Estimates, from a fitted model

Columns: ML-estimated band gap [eV]; ML-estimated θ_D [K]; ML-estimated thermal conductivity [W/mK]; ML-estimated bulk modulus [GPa]
Cs$_2$WO$_{0.77}$Cl$_{5.23}$ = 1.2 140 0.58 14
NbAg$_3$Se$_4$ = 2.0 160 0.99 23
Rb$_4$P$_3$Se$_{14}$ = 2.2 140 0.74 13
Mo0.3W0.7S2 (space group P63/mmc) = 2.0 270 82 55
RbK2BO3 = 4.6 270 1.09 38
Cu$_{1.72}$Zn$_{1.16}$Sn$_{0.9603}$Ge$_{0.0297}$Se$_4$ (space group I$\bar{4}$) = 1.0 250 3.14 59
Sr$_2$BeSi$_2$O$_7$ (space group P$\bar{4}$2$_1$m) = 7.3 550 2.70 120
CaFe$_{3.68}$V$_{0.32}$NiO$_8$ = 1.8 520 4.27 160
K$_2$Rb$_2$FeSe$_{11}$ = 1.4 170 0.70 18
Sr3BPO1.2S1.8 = 2.4 300 1.98 48
V$_5$ZnP$_3$S$_{18}$ = 1.4 260 2.19 25
Sc$_{0.38}$Al$_{0.62}$N = 4.5 740 11.4 160
Zn2TeMoS7 = 2.0 230 1.43 26
Yb$_2$HgSe$_4$ = 1.4 170 1.13 61
Dy$_3$Al$_{0.5}$SiS$_{6.3}$Se$_{0.7}$ = 2.5 300 0.93 73
BaCu$_{1.98}$Ag$_{0.02}$GeSe$_4$ = 1.9 230 0.77 48
GaAs$_{0.1}$Sb$_{0.9}$ = 0.65 280 12.1 58
K$_2$Ge$_3$AgSe$_6$ = 1.8 170 0.63 20
Pr$_{1.5}$Nd$_{0.5}$Ru$_2$O$_7$ = 0.33 450 2.50 170
CoH$_6$Ir$_4$S$_6$ = 1.6 270 4.14 65
Hg0.85Sr0.15S = 1.5 160 0.490 49
YbSBr = 2.7 180 2.06 28
CeSr$_3$P$_3$ = 1.0 280 1.49 50
SrTi$_{0.5}$Ge$_{0.5}$O$_3$ (space group Pnma) = 3.2 550 5.1 170
Ge0.3Sn0.7O2 = 3.9 590 36.7 220
Mg$_2$SiSe$_4$ = 3.0 280 1.66 51
Cu$_{0.1}$Li$_{0.9}$GaO$_2$ = 3.1 520 6.4 100
CaGeCl$_6$ = 4.6 200 1.34 14
KAg$_7$S$_4$ = 1.0 170 0.287 50
Zn$_{0.74}$Mn$_{0.26}$Ga$_2$Se$_4$ = 2.4 250 2.49 48
GaH3 = 5.7 260 6.0 9
Sm$_3$HfBr$_3$O$_5$ = 4.7 270 1.84 65